Estimated by a model fitted to DFT

Calculations on interstitial W atoms in the +1 charge state in CdTe [F-43m] (zinc-blende) with ML-HSE06 yield a migration energy of 0.99 eV.
Calculations on I_int^+3 in SnO2 [P42/mnm] (rutile) with estimated r2SCAN yield a migration enthalpy of 1.27 eV.